# Output of a DFT surrogate for materials that may not exist (not calculations)

1. trigonal In₂Ta₃HSe₆ in P3̄c1: ML-r²SCAN widest phonon gap 845 cm-1
2. hexagonal nickel(II) sulfide in P6₃/mmc: ML-r²SCAN widest phonon gap 16 cm-1
3. monoclinic Na₂RuF₆ in Cm: ML-r²SCAN widest phonon gap 79 cm-1
4. orthorhombic Rb₂LiPS₄ in Cmc2₁: ML-r²SCAN widest phonon gap 92 cm-1
5. LiBeN in R3m: ML-r²SCAN widest phonon gap 21 cm-1
6. Hg3Se2Br2 in I213: ML-r2SCAN+rVV10 widest phonon gap 43 cm-1
7. Bi2Sn3O9 in P63/m: ML-r²SCAN widest phonon gap 45 cm-1
8. cubic BaSbF₇ in Pa3̄: ML-r²SCAN widest phonon gap 126 cm-1